Surrogate-model predictions

In(101) on LaScO3(001) (orthorhombic perovskite structure) by surrogate r²SCAN+rVV10 (remark: this method failed a lab check: a work of adhesion's change between two substrates) => work of separation 0.8 J/m²
tetragonal Zr₂Si (001) on top of orthorhombic PtGe₂ (010) by surrogate r²SCAN+rVV10 => work of separation 3.4 J/m²